Machine-learning estimates, not calculations

Compound, Functional, Remark, Result
film of ScSi (111) on PtSe₂ (0001), ML-predicted r²SCAN+rVV10, -, work per unit area to separate the interface into two free surfaces 1 J/m²
TiAl (101) on V₂C (111) (ζ-Fe2N structure), ML-predicted r²SCAN+rVV10, "this method has passed no lab check, and failed one on pairs that react", reversible work per unit area to separate the interface into two free surfaces 3.6 J/m²
Fm-3m Ag(111) on I4/mmm SrO2(001), ML-predicted r²SCAN+rVV10, this method failed a lab check: work of separation, work per unit area to separate the interface into two free surfaces 0.8 J/m²
P6/mmm LaCu2(0001) on Pm-3m LaPd3(111), ML-predicted r²SCAN+rVV10, -, work per unit area to separate the interface into two free surfaces 2.5 J/m²
Mg (0001) on Sn-terminated SrSnO₃ (010) (orthorhombic perovskite structure), ML-predicted r²SCAN+rVV10, this method failed a lab check: a work of adhesion's change between two substrates, reversible work per unit area to separate the interface into two free surfaces 2.5 J/m²
film of ThN (100) on SrWO₄ (101), ML-predicted r²SCAN+rVV10, this method failed a lab check: work of separation, work per unit area to separate the interface into two free surfaces 1 J/m²
film of LuRh₂ (110) on NiSi₃P₄ (102), ML-predicted r²SCAN+rVV10, this method failed a lab check: work of separation, work per unit area to separate the interface into two free surfaces 3.2 J/m²
film of Ba₂CaWO₆ (110) on ZnIn₂Te₄ (001), ML-predicted r²SCAN+rVV10, -, work per unit area to separate the interface into two free surfaces 0.8 J/m²
P21212 Pd7Se4(010) on Pnma MoGe2(101), ML-predicted r²SCAN+rVV10, -, work per unit area to separate the interface into two free surfaces 2.9 J/m²
P2/c InNbO4(11-1) on Fm-3m YN(100), ML-predicted r²SCAN+rVV10, -, work per unit area to separate the interface into two free surfaces 1.5 J/m²
film of Cu (110) on BaTe₂ (100), ML-predicted r²SCAN+rVV10, this method failed a lab check: work of separation, work per unit area to separate the interface into two free surfaces 1.3 J/m²
film of MgCu₂ (111) on SeO₂ (100), ML-predicted r²SCAN+rVV10, this method failed a lab check: work of separation, work per unit area to separate the interface into two free surfaces 3 J/m²
film of In (101) on LaTe (100), ML-predicted r²SCAN+rVV10, -, work per unit area to separate the interface into two free surfaces 1.2 J/m²
film of Cr₃C₂ (001) on CuS₂ (110), ML-predicted r²SCAN+rVV10, -, work per unit area to separate the interface into two free surfaces 3.7 J/m²
Fd-3m YPt2(111) on P6322 Ni3N(0001), ML-predicted r²SCAN+rVV10, -, work per unit area to separate the interface into two free surfaces 3.9 J/m²
C2/c ZnSiO3(100) on R-3m B6O(0001), ML-predicted r²SCAN+rVV10, -, work per unit area to separate the interface into two free surfaces 2.3 J/m²
film of Pd (100) on Bi₂MoO₆ (110), ML-predicted r²SCAN+rVV10, this method failed a lab check: work of separation, work per unit area to separate the interface into two free surfaces 1.2 J/m²
Cmcm ZrSi(001) on R-3m BaTiF6(01-12), ML-predicted r²SCAN+rVV10, this method failed a lab check: work of separation, work per unit area to separate the interface into two free surfaces 1 J/m²
film of MgPd (100) on Cu (110), ML-predicted r²SCAN+rVV10, -, work per unit area to separate the interface into two free surfaces 3 J/m²
film of ThIr₅ (0001) on YCu₅ (112̄1), ML-predicted r²SCAN+rVV10, -, work per unit area to separate the interface into two free surfaces 4.5 J/m²
film of ZrN (100) on Y₂C₃ (100), ML-predicted r²SCAN+rVV10, -, work per unit area to separate the interface into two free surfaces 1.7 J/m²
film of Cd (101̄1) on BP (110), ML-predicted r²SCAN+rVV10, this method failed a lab check: work of separation, work per unit area to separate the interface into two free surfaces 1.3 J/m²
Co (0001) on SrMoO₄ (112) (scheelite structure), ML-predicted r²SCAN+rVV10, this method failed a lab check: a work of adhesion's change between two substrates, reversible work per unit area to separate the interface into two free surfaces 0.8 J/m²
P6/mmm SrPd5(11-21) on Fm-3m Rh(111), ML-predicted r²SCAN+rVV10, -, work per unit area to separate the interface into two free surfaces 3.4 J/m²
Pm-3m HoRh(110) on Pm-3m TmIn3(100), ML-predicted r²SCAN+rVV10, -, work per unit area to separate the interface into two free surfaces 2.4 J/m²
film of FeB (110) on Sr₂TiO₄ (001), ML-predicted r²SCAN+rVV10, this method failed a lab check: work of separation, work per unit area to separate the interface into two free surfaces 1.4 J/m²
Fm-3m Tl2PtCl6(110) on F-43m CdTe(110), ML-predicted r²SCAN+rVV10, -, work per unit area to separate the interface into two free surfaces 0.3 J/m²
film of Au (100) on LaRu₂ (111), ML-predicted r²SCAN+rVV10, -, work per unit area to separate the interface into two free surfaces 2.8 J/m²
film of MoC (101̄0) on Co₂B (110), ML-predicted r²SCAN+rVV10, -, work per unit area to separate the interface into two free surfaces 5.4 J/m²
Pm-3m VTc(100) on I41md TaP(001), ML-predicted r²SCAN+rVV10, -, work per unit area to separate the interface into two free surfaces 4.9 J/m²
Pm-3m HfRu(110) on Cmcm YSi(001), ML-predicted r²SCAN+rVV10, -, work per unit area to separate the interface into two free surfaces 2.7 J/m²
Bi (0001) on VN (001) (rock salt structure), ML-predicted r²SCAN+rVV10, "this method has passed no lab check, and failed one on pairs that react", reversible work per unit area to separate the interface into two free surfaces 0.7 J/m²